Machine-learning estimates, not calculations

The nearest-neighbour pair of a single W atom replacing Y and substitutional Sn on the Y site in cubic Y2O3 (space group Ia-3) was studied in estimated HSE06 (remark: shallow levels aren't counted), where its ε(-2/-3) referenced to the valence band edge equals 5.44 eV.
Within ML-predicted HSE06, interstitial O paired with Ta at a site normally held by Si at nearest-neighbour distance in β-Si3N4 (remark: shallow levels aren't counted) is found to have a ε(-2/-3) above the valence band maximum of 5.47 eV.
Within surrogate HSE06, a complex of N on the Si sublattice and one Pd atom in place of a host Si atom at nearest-neighbour separation in silicon (remark: shallow levels aren't counted) is found to have a ε(0/-1) referenced to the valence band edge of 0.62 eV.
The first-neighbour pair formed by O at an interstitial site and interstitial Cr in rutile (TiO2) was studied in ML-predicted HSE06 (remark: shallow levels aren't counted), where its +3/+2 ionization level above the VBM equals 1.58 eV.